# Estimates from a network trained on simulations for real and hypothetical materials (not calculations)

[ML-r2SCAN] monoclinic Nd5NS4 (10-2) surface (No. 11): work function = 2.21 eV
[ML-PBEsol] trigonal Cr5Mg2PrSi2B6 (No. 157) (remark: 4f levels left out): estimated band gap = 0.00 eV
[ML-r2SCAN+rVV10] orthorhombic Rh2NbLaSb2 (No. 31), temperature: 300: mean lattice thermal conductivity with one isotope of each element at 300 K by the Boltzmann equation in r2SCAN = 5.2 W/(m K)
[ML-r2SCAN with HSE06 band edges] tetragonal GaCa2AgS4 (No. 121), nitrogen replacing sulfur (NS) (remark: further charges may be stable): transition level above valence band (0/-1) = 0.89 eV
[ML-r2SCAN] Sr2SnOF6 (Cc): static dielectric constant = 8.8
[ML-r2SCAN+rVV10] rhombohedral AgTe3 (No. 166): formation energy = 0.02 eV/atom
[an ML model of a dielectric-dependent hybrid + spin-orbit coupling] NaTaO3/LaGaO3 on BaTiO3(001) (remark: this method failed a lab check): hole barrier from the first layer into the second = -0.07 eV
[ML-r2SCAN] Hf3Ag gate on amorphous SiO2 (remark: a learned potential made the glass): unrelaxed work of separation = 1.94 J/m²